Surrogate-model predictions

ML-estimated HSE06 predicts that a B_Sr substitution next to a H interstitial in tetragonal SrTiO3 has a binding energy, neutral complex from neutral partners of 1.24 eV. surrogate HSE06 gives the nearest-neighbour configuration of an extra Mn atom between lattice sites and the Al vacancy in cubic AlAs a charge-conserving binding energy for v_Al(-2) + Mn_i(+1) → v_Al–Mn_i(-1) of 2.48 eV.